Learned estimates of DFT results for possibly hypothetical materials (not calculations):

At the ML-r2SCAN meta-GGA level, Ti3Ga3Sb4RuRh4 (I-42m) shows a highest transverse thin-film piezoelectric coefficient e31,f of 0.52 C/m2.

At the ML-r2SCAN meta-GGA level, Ag2O2Se2SiZn (Fmm2, no. 42) shows a highest transverse thin-film piezoelectric coefficient e31,f of 0.42 C/m2.